Estimates, from a fitted model

For each compound: ML-estimated highest phonon frequency [cm-1]; ML-estimated enthalpy of formation ΔH_f [eV per atom]; ML-estimated thermal conductivity [W/(cm K)]; ML-estimated Debye temperature Θ_D [K]
Pd8SeSi2, 343 -0.53 0.153 272
Br13Se2Tl5, 216 -0.56 0.00424 119
Cs2H9Ru, 1985 -0.22 0.0132 169
BiNiSr, 202 -0.53 0.116 193
Cs3TaBr8, 217 -1.69 0.00393 104
Fe10O27P6Ti, 1148 -2.18 0.0270 501
AsBr2HMn2O3, 1588 -1.40 0.0149 225
Ba2FeTeO6 (C2/m), 733 -2.33 0.0362 417